Surrogate-model predictions

rock-salt ThSe (100) with a hexagonal AuSn (10-10) overlayer
functional: estimated r2SCAN+rVV10
interface separation energy: 1.4 J m⁻²

bcc W (100) with a fcc Ag (100) overlayer
functional: estimated r2SCAN+rVV10
interface separation energy: 2.92 J m⁻²